Calculated results with some random noise added

approximate hybrid DFT (HSE06) gives a defect pair of a substitutional In atom and interstitial C (In_Si–C_i) in Si a binding energy (positive if they attract) (between neutral defects) of 1.61 eV. approximate hybrid DFT (HSE06) predicts that a defect pair of a substitutional Al impurity at the Si site and interstitial H (Al_Si–H_i) in beta-N4Si3 (P6_3/m) has a transition level above valence band (0/-2) of 3.94 eV. approximate hybrid DFT (HSE06) gives Hf on Al's site next to La on Al's site in α-Al2O3 (R-3c) (remark: some electrons of Hf_Al–La_Al(-2) may be the host's own; the host may rearrange around Hf_Al–La_Al(-2)) a transition level above valence band (-1/-2) of 7.78 eV. approximate hybrid DFT (HSE06) gives Zr on Hf's site next to interstitial Cu in monoclinic HfO2 (P21/c) a transition level above valence band (+2/+1) of 2.7 eV.